Surrogate-model predictions

When a film of BaMoO3(100) [Pm-3m] on BP(100) [F-43m] is calculated with surrogate r²SCAN+rVV10 (remark: this method failed a lab check: work of separation), the ideal work of separation (W_sep) is 2.88 J/m2.

When a film of SrAu2O4(112) [I4_1/a] on BAsO4(100) [I-4] is calculated with surrogate r²SCAN+rVV10, the ideal work of separation (W_sep) is 1.24 J/m2.